ML estimates for materials that may not exist (not calculations).

Hf9Ti4CoCu6Ir in No. 81 was studied in ML-HSE06, where its estimated electronic band gap equals 0.00 eV. Within ML-DD-r²SCANH with spin-orbit coupling, CuGa3P2S2 in No. 115 is found to have an estimated electronic band gap of 1.82 eV. Within ML-HSE06, C6H7IO3 in P21 is found to have an estimated electronic band gap of 4.53 eV. Within ML-HSE06, Ga4Al5Sb9 in C2 is found to have an estimated electronic band gap of 1.37 eV. Within ML-HSE06, La2NH3 in No. 1 is found to have an estimated electronic band gap of 2.45 eV. Sr2ScIn2Mo3O14 in P1 was studied in ML-HSE06, where its estimated electronic band gap equals 1.51 eV. C8H6F3N5O2 in No. 2 was studied in ML-HSE06, where its estimated electronic band gap equals 4.17 eV. the barium scandium tungsten oxide Ba2ScWO6 in No. 148 was studied in ML-HSE06, where its estimated electronic band gap equals 0.69 eV. Rb3Ta(O2)4 in No. 121 was studied in ML-HSE06, where its estimated electronic band gap equals 5.27 eV. the scandium sodium tin chloride ScNaSnCl6 in No. 149 was studied in ML-HSE06, where its estimated electronic band gap equals 3.76 eV. Within ML-DD-RSH-CAM with spin-orbit coupling, ordered SbTe0.75Se0.25N in No. 61 is found to have an estimated electronic band gap of 0.91 eV. Ba2O(CrO3)2 in No. 32 was studied in ML-HSE06, where its estimated electronic band gap equals 2.67 eV. Within ML-HSE06, SbP in No. 160 is found to have an estimated electronic band gap of 0.00 eV. Within ML-HSE06, ordered Cs0.75Rb2.25AtO in No. 221 is found to have an estimated electronic band gap of 2.00 eV. Zn2Mn3O8 in P4332 was studied in ML-HSE06, where its estimated electronic band gap equals 3.37 eV. GeS2 in No. 88 was studied in ML-HSE06, where its estimated electronic band gap equals 3.42 eV. the magnesium manganese tin telluride Mg11Mn4SnTe16 in No. 121 was studied in ML-HSEsol, where its estimated electronic band gap equals 1.40 eV. Within ML-HSE06, intermetallic LiTaRuIn in No. 216 is found to have an estimated electronic band gap of 0.00 eV. Within ML-GW (G0W0@HSE06), Ba3RaSrTe7Pb2 in No. 8 is found to have an estimated electronic band gap of 2.52 eV. Within ML-HSE06, LiBiO2(OH)2 in No. 12 is found to have an estimated electronic band gap of 2.77 eV. Within ML-HSE06, the nickel gallium antimonide NiGaSb in No. 216 is found to have an estimated electronic band gap of 0.00 eV. Within ML-DD-RSH-CAM with spin-orbit coupling, ordered HgAs1.5P0.5 in No. 5 is found to have an estimated electronic band gap of 0.84 eV. Within ML-HSE06, Na3Sc2SbS6 in No. 12 is found to have an estimated electronic band gap of 2.55 eV. intermetallic Mg2SnBi4 in No. 160 was studied in ML-HSE06, where its estimated electronic band gap equals 0.00 eV. Within ML-HSE06, the calcium lanthanum silver germanide Ca3La2Ag12Ge in No. 63 is found to have an estimated electronic band gap of 0.00 eV. Within ML-HSE06+D3, the strontium calcium chloride Sr2CaCl6 in No. 136 is found to have an estimated electronic band gap of 6.84 eV. Within ML-HSE06, the francium indium oxide FrInO2 in No. 122 is found to have an estimated electronic band gap of 3.01 eV. TlNa3SiO4 in P-1 was studied in ML-HSE06, where its estimated electronic band gap equals 3.98 eV. Rh2SnSiSe2 in P21/c was studied in ML-HSE06, where its estimated electronic band gap equals 0.52 eV. Within ML-HSE06, C4H4Br2O4 in P21/c is found to have an estimated electronic band gap of 4.56 eV. Within ML-HSE06, GdBi31O16S32 in No. 1 is found to have an estimated electronic band gap of 1.74 eV. HfTcFeSb in F-43m was studied in ML-HSE06, where its estimated electronic band gap equals 1.05 eV.